# Learned estimates of DFT results for possibly hypothetical materials

Task: estimate the ML-r2SCAN result for Ag8Cu3B2 (P2/m, #10).
Answer: free-carrier plasma frequency 5.3 eV

Q: What does ML-r2SCAN give for Rh5PdFe4 (P4/mmm, #123)?
A: The free-carrier plasma frequency is 4.9 eV.

Q: What does ML-r2SCAN give for Au6Rh6Mg (P6/mmm, #191)?
A: The free-carrier plasma frequency is 3.9 eV.

Q: What does ML-r2SCAN give for Sr2Rh3Sn (R-3m)?
A: The free-carrier plasma frequency is 3.9 eV.

Task: estimate the ML-r2SCAN result for Ca2Mg3Zn2Ag12 (Pmmm).
Answer: free-carrier plasma frequency 5.9 eV

Task: estimate the ML-r2SCAN result for PtLa2Si (P2_1/m, #11).
Answer: free-carrier plasma frequency 2.2 eV

Q: What does ML-r2SCAN, from the Fermi surface give for Ga6PtNi (C2/m, #12)?
A: The ⟨ħω_p⟩ is 5.5 eV.

Task: estimate the ML-r2SCAN result for Sn2AuPd2 (P-3m1, #164).
Answer: free-carrier plasma frequency 5.7 eV

Q: What does ML-r2SCAN give for Pt2IrCoCr4 (P2_1/m, #11)?
A: The free-carrier plasma frequency is 2.8 eV.

Q: What does ML-r2SCAN give for Ni10LaSr (Pmmm, #47)?
A: The free-carrier plasma frequency is 3.7 eV.

Q: What does ML-r2SCAN give for Te4InFe (Cmcm)?
A: The free-carrier plasma frequency is 2.4 eV.

Task: estimate the ML-r2SCAN result for NbZrSr2O6 (P2_1/c, #14).
Answer: free-carrier plasma frequency 2.8 eV